Approximate values from a learned model

With ML-r2SCAN with HSE06 band edges, we obtain for B vacancy in Ba8In10O5(BO3)12 (space group P-1) (in the growth that favours it most) (remark: further charges may be stable) a formation energy with Fermi level in mid gap of 4.09 eV.
With ML-r²SCAN, we obtain for Zr0.37Ta0.35Nb0.28O2.31 glass (remark: a learned potential made the glass) a static dielectric constant of 21.1.
Calculations on the interface of In0.375Al0.25Ga0.375As with GaAsP (P content 37.5%), coherently strained to (001)-oriented GaAs with ML-HSE06+SOC (remark: this method failed a lab check) yield a hole barrier from the first layer into the second of 0.11 eV.
With ML-r²SCAN, we obtain for hafnium silicate with a crystalline NiRu overlayer, with 2 O/nm² at the interface (remark: a learned potential made the glass) a unrelaxed work of separation of 1.09 J/m².
With ML-r²SCAN, we obtain for tetragonal Lu3Bi2Se (space group I-4m2, No. 119) a formation energy of -1.13 eV per atom.
Calculations on amorphous Co8Si15P69H8 (1.800 g/cm3) with ML-r2SCAN+rVV10 (remark: a learned potential made the glass) yield a Young's modulus of 50.6 GPa.
Calculations on hexagonal HoPtSn (space group P-62m, No. 189) with ML-r²SCAN yield a phonon-limited resistivity at 300 K of 30.5 μΩ cm.
Calculations on a (010)-oriented surface of orthorhombic NaSiAsS (space group Pca21, No. 29) with ML-r²SCAN yield an ionization energy of 4.26 eV.
With ML-r²SCAN, we obtain for rhombohedral Zr5As2Te4 (space group R-3m, No. 166) a predicted band gap of 0.00 eV.
With ML-HSE06+SOC, we obtain for the interface of In0.3125Al0.1875Ga0.5P with aluminum phosphide, coherently strained to (110)-oriented GaAs (remark: this method failed a lab check) an electron barrier from the first layer into the second of -0.46 eV.
With ML-HSE06, we obtain for orthorhombic ZnSi2O5 (space group Cmcm, No. 63) a predicted band gap of 5.90 eV.
With ML-r2SCAN with HSE06's shift, we obtain for amorphous (TiO2)0.726(Al2O3)0.274 (remark: a learned potential made the glass; this method failed a lab check) a predicted Tauc gap of 4.15 eV.
With ML-r2SCAN+rVV10, we obtain for amorphous (ZnO)0.743(SnO2)0.126(In2O3)0.047(SiO2)0.084 (remark: a learned potential made the glass) a Young's modulus of 99 GPa.
With ML-r2SCAN+rVV10 with HSE06 band edges, we obtain for platinum(110)/1L-WSi2N4 (remark: this method failed a lab check) an electron barrier of 1.07 eV.
With ML-r2SCAN+rVV10, we obtain for amorphous (SiO2)0.74(La2O3)0.105(GeO2)0.155 (remark: a learned potential made the glass) a formation energy of -2.95 eV/atom.
Calculations on amorphous Fe87Y13 oxynitride with 24% N with ML-r2SCAN+rVV10 (remark: a learned potential made the glass) yield a formation energy of -1.76 eV/atom.
Calculations on amorphous (P2O5)0.72(Bi2O3)0.28 with ML-r2SCAN+rVV10 (remark: a learned potential made the glass) yield a density of 4.44 g/cm³.
Calculations on Sc2NiAs (space group P21/m) with ML-PBEsol yield a shear modulus of 56 GPa.
Calculations on silica with a CaTi overlayer with ML-r²SCAN (remark: a learned potential made the glass; this method failed a lab check) yield an effective work function of 2.99 eV.
With ML-r2SCAN with HSE06's shift, we obtain for amorphous (Al2O3)0.44(SiO2)0.4(P2O5)0.16 (remark: a learned potential made the glass; this method failed a lab check) a predicted Tauc gap of 6.59 eV.
With ML-r2SCAN+rVV10, we obtain for hexagonal Ca12Cu11Au6 (space group P6/mmm, No. 191) a shear modulus of 23.7 GPa.
Calculations on tetragonal MnZn2Cd4HgO8 (space group I-4, No. 82) with ML-r²SCAN yield a predicted band gap of 0.00 eV.
With ML-r2SCAN+D3, we obtain for amorphous Si16As28Te47Se9 (remark: a learned potential made the glass) a formation energy of 0.03 eV/atom.
Calculations on rhombohedral Au2MnIr3 (space group R-3m, No. 166) with ML-r²SCAN yield a formation energy of -0.01 eV per atom.
With ML-r2SCAN+rVV10, we obtain for amorphous (SiO2)0.878(CaO)0.102(P2O5)0.02 (remark: a learned potential made the glass) a formation energy of -2.97 eV/atom.
With ML-r2SCAN+rVV10, we obtain for a (103)-oriented surface of tetragonal Cd4TeSe2S (space group I-42m, No. 121) an ionization energy of 5.82 eV.
With ML-r2SCAN+rVV10, we obtain for triclinic Ba6Ga5Si3Bi2Sb3 (space group P1, No. 1) a predicted band gap of 0.03 eV.
With ML-r²SCAN, we obtain for tetragonal DyLu6Fe3Co4B4Cl6 (space group I4/mmm, No. 139) a formation energy of -1.11 eV per atom.
With ML-HSE06, we obtain for Ge on Zn's site in ZnGeP2 (space group I-42d) (remark: further charges may be stable) a transition level above valence band (+1/0) of 1.43 eV.
Calculations on the V-terminated trivanadium silicide (001) (A15 structure)/osmium(0001) interface with ML-r2SCAN+rVV10 (remark: this method failed a lab check) yield a work of separation of 5.20 J/m².
With ML-HSE06, we obtain for a (011)-oriented surface of monoclinic Y2ScCrS6 (space group P21/c, No. 14) (from the bulk band edges) an ionization energy of 6.11 eV.
With ML-r2SCAN+rVV10 with HSE06 band edges, we obtain for the lanthanum indate (010) (orthorhombic perovskite structure)/indium(101) interface an electron barrier of 1.53 eV.